Estimated by a model fitted to DFT

- CrCl$_3$ (0001) on top of ZnTe (110): surrogate r2SCAN+rVV10 ideal work of separation 0.18 J m⁻²
- TiC (100) on top of MgTa$_2$O$_6$ (100): surrogate r2SCAN+rVV10 (remark: this method failed a lab check: work of separation) ideal work of separation 1.3 J m⁻²
- I4/mmm Sr2ZnN2(001) on Fm-3m RbBr(100): surrogate r2SCAN+rVV10 ideal work of separation 0.31 J m⁻²
- Sr (10-11) on top of CoGa$_3$ (111): surrogate r2SCAN+rVV10 ideal work of separation 1.91 J m⁻²
- HfB$_2$ (11-20) on top of triclinic HfZrO$_4$ (001) [baddeleyite (001)]: surrogate r2SCAN+rVV10 (remark: this method failed a lab check: work of separation) ideal work of separation 2.2 J m⁻²
- ZnSnP$_2$ (110) on top of CaH$_2$ (011): surrogate r2SCAN+rVV10 ideal work of separation 1.34 J m⁻²
- TiTe$_2$ (0001) on top of LaVO$_4$ (010): surrogate r2SCAN+rVV10 (remark: this method failed a lab check: work of separation) ideal work of separation 0.25 J m⁻²
- WSi$_2$ (110) on top of HfSi (001): surrogate r2SCAN+rVV10 ideal work of separation 3.15 J m⁻²
- CoSi (100) on top of YB$_2$ (11-20): surrogate r2SCAN+rVV10 ideal work of separation 2.66 J m⁻²
- Fddd BaAu2P4(001) on F-43m ZnSe(110): surrogate r2SCAN+rVV10 ideal work of separation 0.51 J m⁻²
- Fd-3m YNi2(100) on R3m InSe(0001): surrogate r2SCAN+rVV10 (remark: this method failed a lab check: work of separation) ideal work of separation 1.91 J m⁻²
- HfSi$_2$ (010) on top of Gd$_2$Ti$_2$O$_7$ (100): surrogate r2SCAN+rVV10 (remark: this method failed a lab check: work of separation) ideal work of separation 1.51 J m⁻²
- Te$_2$O$_5$ (100) on top of WS$_2$ (0001): surrogate r2SCAN+rVV10 ideal work of separation 0.58 J m⁻²
- Pr (0001) on top of Ta$_5$Si$_3$ (110): surrogate r2SCAN+rVV10 ideal work of separation 3.08 J m⁻²
- TiGa$_3$ (101) on top of Mo$_2$C (111): surrogate r2SCAN+rVV10 ideal work of separation 4.01 J m⁻²
- Nb$_2$Se (001) on top of W$_2$C (010): surrogate r2SCAN+rVV10 ideal work of separation 2.98 J m⁻²